Estimates for ideal, clean interfaces

surrogate r²SCAN+rVV10 predicts that Nb3Pt(100) [Pm-3n] covered by NiSi(001) [Pnma] has a work of separation of 4.7 J/m^2.
surrogate r²SCAN+rVV10 gives Pnma NiSi(011) on Pmmn Cu3Ge(100) a work of separation of 2.36 J/m^2.
surrogate r²SCAN+rVV10 gives Pnma CoB(210) on Fm-3m LuS(100) a work of separation of 2.89 J/m^2.
surrogate r²SCAN+rVV10 gives HfO2(010) [Pbca] covered by LaZn(100) [Pm-3m] (remark: this method failed a lab check: work of separation) a work of separation of 2.61 J/m^2.